Formula  Symmetry  Theory  Formation energy from the elements [eV per atom]
Sn₁₃Ni₈Mg₆  Imma  ML-r2SCAN  -0.18